Machine-learning estimates, not calculations

[ML-HSE06 hybrid DFT] 4H-SiC, Au_C-Pd_C complex: binding energy (Fermi energy at the valence band edge, isolated defects minus complex) = 0.26 eV
[estimated HSE06 hybrid DFT] monoclinic HfO₂, As_O-v_O complex: binding energy (Fermi energy at mid-gap, isolated defects minus complex) = 1.92 eV
[ML-estimated HSE06 hybrid DFT] θ-Al₂O₃, S_O-Crᵢ complex: binding energy (neutral defects, isolated defects minus complex) = 0.42 eV